{"formula": "Zn3Hf on amorphous HfO2", "xc": "ML-DFT-r2SCAN", "remark": "a learned potential made the glass; this method failed a lab check", "eWF [eV]": 3.66}
{"formula": "Cd3Hf on amorphous HfO2", "xc": "ML-DFT-r2SCAN", "remark": "a learned potential made the glass; this method failed a lab check", "eWF [eV]": 3.57}
{"formula": "crystalline Ca3TiN4/ZrO2, with 2 O/nm² at the interface", "xc": "ML-DFT-r2SCAN", "remark": "a learned potential made the glass; this method failed a lab check", "eWF [eV]": 3.61}
{"formula": "Si3Re on amorphous ZrO2", "xc": "ML-DFT-r2SCAN", "remark": "a learned potential made the glass; this method failed a lab check", "eWF [eV]": 3.87}
{"formula": "AuHf/ZrO2", "xc": "ML-DFT-r2SCAN", "remark": "a learned potential made the glass; this method failed a lab check", "eWF [eV]": 3.73}
{"formula": "Ir3Au/HfSiO4, with 7 O/nm² at the interface", "xc": "ML-DFT-r2SCAN", "remark": "a learned potential made the glass; this method failed a lab check", "eWF [eV]": 6.30}
{"formula": "largely disordered Cd3Al/HfO2, with 4.5 O/nm² at the interface", "xc": "ML-DFT-r2SCAN", "remark": "a learned potential made the glass; this method failed a lab check", "eWF [eV]": 4.18}
{"formula": "Sb3Hf on amorphous Al2O3 with 4.5 O/nm² between them", "xc": "ML-DFT-r2SCAN", "remark": "a learned potential made the glass; this method failed a lab check", "eWF [eV]": 4.63}
{"formula": "crystalline W3MoN4/HfO2", "xc": "ML-DFT-r2SCAN", "remark": "a learned potential made the glass; this method failed a lab check", "eWF [eV]": 4.78}
{"formula": "crystalline Zr3ScN4 on amorphous HfO2", "xc": "ML-DFT-r2SCAN", "remark": "a learned potential made the glass; this method failed a lab check", "eWF [eV]": 3.40}
{"formula": "Hf3W on amorphous HfO2", "xc": "ML-DFT-r2SCAN", "remark": "a learned potential made the glass; this method failed a lab check", "eWF [eV]": 3.49}
{"formula": "crystalline TiWC2/HfO2, with 4.5 O/nm² at the interface", "xc": "ML-DFT-r2SCAN", "remark": "a learned potential made the glass; this method failed a lab check", "eWF [eV]": 4.00}